Estimates, from a fitted model

Q: What is the ML-estimated indentation hardness of Sr3Ho4O9?
A: 4.18 GPa.
Quick answer: VHO$_3$ has a room-temperature ML-estimated hardness of 1.93 GPa.